Approximate values: calculated results with some random noise added.

Evaluating the minimum energy found with respect to the nearest pair for charge -2 and defect–defect distance 3.22 Å for the N_O–Ca_Al center in corundum (aluminium oxide) with approximate r2SCAN gives about -0.9 eV.
Note on the Al_Ge–Al_Ge center in argutite (germanium oxide): minimum energy found with respect to the nearest pair for charge -2 and defect–defect distance 4.41 Å with approximate r2SCAN is -0.16 eV.
Using approximate r2SCAN, we find that the minimum energy found with respect to the nearest pair for charge -3 and defect–defect distance 4.18 Å for the Y_Zr–C_O center in ordered Hf0.5Zr0.5O2 (Pc, atomically ordered alloy) is -0.45 eV.
Result for Ca on Ga's site next to F on O's site in β-Ga2O3 (C2/m), approximate r2SCAN level, minimum energy found with respect to the nearest pair for charge 0 and defect–defect distance 4.4 Å: about 0.62 eV.
The approximate r2SCAN minimum energy found with respect to the nearest pair for charge 0 and defect–defect distance 4.57 Å for the V_O–Mg_Zr center in monoclinic zirconium oxide is 1.1 eV.
If approximate r2SCAN is used for the O_N–B_Ga center in wurtzite gallium(III) nitride, the resulting minimum energy found with respect to the nearest pair for charge +1 and defect–defect distance 3.73 Å is 0.4 eV.
If approximate r2SCAN is used for F on N's site next to In on Ga's site in wurtzite GaN (P63mc), the resulting minimum energy found with respect to the nearest pair for charge +2 and defect–defect distance 3.23 Å is about -0.04 eV.
In the approximate r2SCAN description of Cd on Ga's site next to Cd on Ga's site in zinc-blende GaP (F-43m), the minimum energy found with respect to the nearest pair for charge -2 and defect–defect distance 5.45 Å is 0.03 eV.
The minimum energy found with respect to the nearest pair for charge -1 and defect–defect distance 4.53 Å that approximate r2SCAN assigns to N on O's site next to Ti on Hf's site in HfSiO4 (I41/amd) is 0.41 eV.
The table lists the approximate r2SCAN minimum energy found with respect to the nearest pair for charge 0 and defect–defect distance 3.62 Å for the N_O–As_Si center in low quartz (silicon dioxide) as 2.1 eV.
